Estimates for ideal, clean interfaces

Pm-3m TiRu(100) on I4/mmm Mn3Ga(001) by estimated r2SCAN+rVV10 → work of interfacial separation 4.21 J m⁻²